Within ML-r2SCAN+rVV10, non-crystalline Se-Ti-P (32 at.% Ti and 6 at.% P, balance Se) (remark: a learned potential made the glass) is found to have a mass per unit volume of 4.28 g/cm3.

Within ML-r2SCAN+rVV10, NaErCl4 (Pbcn) is found to have an electron band mass of 3.1 m₀.

Nb9AsP2O3 (Cmcm) was studied in ML-r2SCAN, where its bulk modulus K equals 218 GPa.

BL AgLaGe2Te6 was studied in ML-r2SCAN+rVV10 (remark: this method failed a lab check), where its interlayer separation energy equals 0.312 J/m2.

Within ML-r2SCAN, Cu9Be4KSi4B2S20 (P1) is found to have a heat of formation of -0.70 eV per atom.

Within ML-r2SCAN, magnesium selenide (P42/mnm) is found to have an ion-clamped dielectric constant (r²SCAN) of 4.04.

ZrAg2 (Imma) was studied in ML-r2SCAN (remark: without LO-TO splitting), where its maximum zone-center phonon frequency (no LO-TO splitting) equals 194 1/cm.

Within ML-r2SCAN, amorphous SiO2/HfO2 with an oxide layer of 75% Y and 25% Ti (remark: a learned potential made the glass; this method failed a lab check; the HfO2 is largely crystalline) is found to have a change in threshold voltage of -0.276 V.

Within ML-r2SCAN, In4SnO8 (indium tin oxide) (Pm) (temperature: 300) is found to have an average lattice thermal conductivity κL at 300 K without isotope scattering (Boltzmann transport equation, r2SCAN) of 6.8 W/mK.

Ir5O6N (P63mc) was studied in ML-r2SCAN+rVV10, where its heat of formation equals -0.44 eV per atom.

Within ML-r2SCAN, SrPdCo (P-6m2) is found to have a bare plasma frequency ωpl of 2.81 eV.

Zr9Co3Si3AgO (P4/nmm) was studied in ML-r2SCAN, where its bare plasma frequency ωpl equals 1.95 eV.

molybdenum disulfide (0001) (P63/mmc) on a CZTS(100) (I-4) substrate, coincidence cell 2 was studied in ML-r2SCAN+rVV10 with HSE06 band edges, where its ΔEv (MoS2 relative to Cu2ZnSnS4) equals 0.80 eV.

Within ML-r2SCAN, the Hf-Nb-Au compound Hf2NbAu (P4/mmm) is found to have a shear modulus G of 42.3 GPa.

Sr3(BO3)As (P63/mmc) was studied in ML-HSE06, where its high-frequency dielectric constant equals 4.42.

Within ML-r2SCAN+rVV10, TlIn5P6 (thallium indium phosphide) (P31m) is found to have a heat of formation of -0.27 eV per atom.